Estimates, from a fitted model

Table. ML-estimated thermal conductivity [W/(m K)].
Ho1.99Ni0.01O3: 8.5
CeOS2Y: 1.81
Fe0.85Ni0.15Cr2O4 (Fd-3m): 6.0
MgSe6S13: 1.74
CdGdRbSe3: 1.00
LaCd6Sn6 (P6/mmm): 15.6
NiZrGe: 6.7
CdNa2Se2: 1.44
Ba2As2PbW2O12: 1.24
TlInP2 (I-42d): 9.4
MoLaO4Br: 2.48
CdSn0.85Si0.15As2: 3.48
Rb0.45Ag0.55I: 0.269
Ba2MgBi2: 0.82
Cs4HoS14W2Yb3: 0.89
MoCu3Pr4Se12: 0.87
CdSe0.97O0.03: 4.33
BaSO6Se: 1.39
NaTe: 0.98
NiCuSe2: 8.5
Cs2Li10CdHgTe8: 0.83
CdSiSb2: 4.68
AgLi2P: 3.42
Ag2I3Rb (#62): 0.163